Crystal  Space group  Case  Method  Remark  Result
MgAlCd3GaTe3S4  C2/c  -  ML-r²SCAN  without LO-TO splitting  highest zone-center phonon 439 cm-1
ScHo₃Te₂S₄  Cc  -  ML-HSE06  without LO-TO splitting  highest zone-center phonon 335 cm-1
gallium-tellurium glass (53 at.% Ga and 47 at.% Te)  -  -  an ML model of a learned potential  -  density 5.03 g/cm³
C32H20Br4Cu2Ga2O8  C2/m  -  ML-r2SCAN+rVV10  -  shear modulus 5.6 GPa
Al₃Ni₅  Pbam  (201) surface  ML-r²SCAN  -  adsorption energy of H by r2SCAN -0.87 eV
LaLuTe3  Cmcm  -  ML-r2SCAN+rVV10  -  predicted band gap 0.28 eV
Sc₅ZnCu₄  P-3m1  (0001) surface  ML-r²SCAN  -  surface energy 1.47 J/m2
Ga₃TeMoS₄  P2₁  (101) surface  an ML model of the study of adsorption in HSE06+D4 (starting from r2SCAN's structures)  -  adsorption energy of O by HSE06+D4 0.84 eV
Ge  I4/mmm  dilute Nb impurity  ML-r²SCAN  -  heat of solution from its element 1.09 eV
Al₂PtTc₅  Pbam  -  ML-r²SCAN  -  plasma frequency 3.50 eV
Lu₅Sb₃Te₁₂As₂S₈  I-4  -  ML-r²SCAN  without LO-TO splitting  highest zone-center phonon 323 cm-1
Nb₄TaSe₄  Pm  (20-1) surface  ML-r²SCAN  -  surface energy 0.75 J/m2